# Values estimated by a neural network for possibly hypothetical materials

Calculations on a (211)-oriented Th3WH4O4 surface (Amm2, orthorhombic) with ML-r2SCAN+rVV10 yield a surface energy of 1.4 J m-2.

With ML-DFT-r2SCAN, we obtain for ScTiN (I4/mmm) a K0 of 145 GPa.

Calculations on a Li-for-Se substitution (Li_Se) in NaAg7Ga8Se8S8 (P1, triclinic) with ML-r2SCAN with HSE06 band edges (remark: further charges may be stable) yield an acceptor ionization energy (0/1-) of 1.4 eV.

With ML-r2SCAN+rVV10, we obtain for SnS2 monolayer supported on Ag (100) an unrelaxed separation energy per unit area of 0.9 J m-2.

With ML-DD-RSH-CAM, we obtain for Te on the B site (Te_B) in GeB2Te (Pna21, orthorhombic) (remark: further charges may be stable) an acceptor ionization energy (0/1-) of 1.0 eV.

Calculations on the FeB4/ZnO (000-1) metal-semiconductor junction with ML-DFT-r2SCAN yield an interfacial energy per unit area (γ_int) of 0.7 J m-2.

With ML-DFT-r2SCAN, we obtain for SrNb2Te2PbS2O15 (C2/c, monoclinic) a predicted electronic band gap of 3.3 eV.

With ML-r2SCAN+rVV10, we obtain for monolayer Bi2Te3 on Sn(101) an unrelaxed separation energy per unit area of 0.4 J m-2.

Calculations on a (101)-oriented YMg6Zn2 surface (P4/mmm, tetragonal) with ML-DFT-r2SCAN yield a surface energy of 1.0 J m-2.

With ML-DFT-r2SCAN, we obtain for SrCrN3 (P-43m, cubic) a G-modulus of 33 GPa.

With ML-DFT-r2SCAN, we obtain for amorphous Cr69Ga26Ti5 oxynitride with 35% N (remark: a learned potential made the glass) a formation energy per atom (ΔEf) of -1.8 eV per atom.

Calculations on Sn3Rh8H6 (Fmmm) with ML-DFT-r2SCAN yield a predicted electronic band gap of 0.0 eV.

Calculations on glassy Al2O3-In2O3-SiO2-TiO2 (25 mol% In2O3, 24.2 mol% SiO2 and 14.5 mol% TiO2, balance Al2O3) with ML-r2SCAN+rVV10 (remark: a learned potential made the glass) yield a Young's modulus E of 117 GPa.

With ML-DFT-HSE06, we obtain for O vacancy in SrCaSmBiO6 (P-1) (remark: further charges may be stable; 4f levels left out) a donor level (1+/0) above Ev of 2.0 eV.

With ML-DFT-r2SCAN, we obtain for La4Ti3CdPtO15 (Cm) (remark: without LO-TO splitting) a highest optical phonon frequency at Γ of 787 cm⁻¹.

Calculations on a LaYO3 (001)/MgV2O6 (001) heterostructure with ML-r2SCAN+rVV10 with HSE06 band edges yield a VBO (LaYO3 − MgV2O6) of 0.8 eV.